Compound  Space group  System  Method  Remark  Result
(101̄1) Ru₂Sc surface  P6/mmm, no. 191  -  ML-r2SCAN meta-GGA  -  work function φ 4.1 eV
Sn₄As  R3̄m, no. 166  -  ML-r2SCAN meta-GGA  -  room-temperature resistivity 20 μΩ cm
Ti₃AlC₂ contact on GaN(0001̄)  -  -  ML-r²SCAN with HSE06 band edges  this method failed a lab check  n-type Schottky barrier height 0.3 eV
Y₇Yb₇P₄S₂₆  P2₁, no. 4  Ybᵢ diffusion, ion charge: 1, path: the easiest  ML-r²SCAN+rVV10 on a learned potential's paths  -  E_mig 1.3 eV
amorphous S56Mg29La15 oxynitride with 17% N  -  -  ML-r2SCAN meta-GGA  a learned potential made the glass  estimated energy gap including band tails 3.4 eV
ZnMgLa  P6̄2m, no. 189  pair of Zn_Mg and Mg_Zn antisite defects, charge: 0  ML-r2SCAN meta-GGA  -  E_f (close antisite pair) 0.3 eV
PtNiSc₂O₆  P2₁/c, no. 14  -  ML-r²SCAN+U and HSE06  -  low-frequency dielectric constant 16
Co₆Fe₇Mg₄Ge₆  P2₁2₁2, no. 18  -  ML-r2SCAN meta-GGA  -  enthalpy of formation -0.1 eV atom⁻¹
ZnGa₂Te₄(100) [I4̄] on top of MgF₂(100) [P4₂/mnm]  -  -  ML-r²SCAN+rVV10  this method failed a lab check  work of separation 0.2 J m-2
(112̄0) V₄Si₂Mo₃Os₃ surface  R3c, no. 161  -  ML-r2SCAN meta-GGA  -  work function φ 4.4 eV
KBr(110) [Fm3̄m] on top of CaSc₂O₄(100) [Pnma]  -  -  ML-r²SCAN+rVV10  this method failed a lab check  work of separation 0.6 J m-2
Co₂Ge  Pnma, no. 62  neutral Co vacancy (VCo), under cobalt-rich conditions  ML-r2SCAN meta-GGA  -  energy of formation 0.2 eV
Si₂N₂O(110) [Cmc2₁] on top of KDyS₂(0001) [R3̄m]  -  -  ML-r²SCAN+rVV10  this method failed a lab check  work of separation 0.5 J m-2
Ge–Si glass (51 at.% Ge and 49 at.% Si)  -  -  ML-HSE06 hybrid DFT  a learned potential made the glass  estimated band gap excluding tail states 1.8 eV
Mn₂CuSi₃Ag₃Hg₃Te₁₂  I4̄, no. 82  -  ML-HSE06 with spin-orbit coupling where it matters, averaged at 300 K, over all directions  -  average hole effective mass (HSE06) 0.6 mₑ
(101̄0) Rh₃Sr₅ surface  P6₃/mcm, no. 193  -  ML-r²SCAN+rVV10  -  work function φ 2.5 eV
AlLaOx glass (Al:La = 55:45)  -  -  an ML model of a learned potential  -  mass per unit volume 4.7 g/cc
Fe2AsS3  Pm  (10-1) surface  ML-r2SCAN meta-GGA  -  surface formation energy 1.0 J m-2
a-HfO₂ with an Al₃Mg metal gate  -  -  ML-r2SCAN meta-GGA  a learned potential made the glass  work of separation with slabs frozen at the interface geometry 2.0 J m-2
AgTa₄Li₃Se₃O₉  P1̄, no. 2  -  ML-r2SCAN meta-GGA  -  hole mass 1.2 mₑ
GaMnRu₂  P4/mmm, no. 123  -  ML-r2SCAN meta-GGA  -  estimated energy band gap 0.0 eV
AgBe2GaS4  I-42m  Mg on Ga's site  ML-r²SCAN with HSE06 band edges  further charges may be stable  (0/−) charge transition level above the VBM 0.4 eV
ZnAg₄F₇  C2/m, no. 12  -  ML-r2SCAN meta-GGA  -  plasma frequency ω_p 1.1 eV
MoO₂(001) [P4₂/mnm]/CuBS₂(101) [I4̄2d] interface  -  -  ML-r²SCAN+rVV10 with HSE06 band edges  this method failed a lab check  n-type Schottky barrier height 1.7 eV